{"formula": "Fr₂CoF₆", "sg": "P1̄", "xc": "ML-HSE06 hybrid DFT", "predicted band gap [eV]": 3.3}
{"formula": "RaGe7N10", "sg": "Pc", "case": "S on N's site, in the growth that favours it most", "xc": "ML-r2SCAN with HSE06 band edges", "remark": "further charges may be stable", "formation energy with Fermi level in mid gap [eV]": 1.7}